Surrogate-model predictions

## hexagonal Ru(0001)/hexagonal Zn(0001)
estimated r2SCAN+rVV10 results
separation work: 3.7 J m-2

## hexagonal WN(10-10)/rhombohedral PtTe(0001)
estimated r2SCAN+rVV10 results
separation work: 0.6 J m-2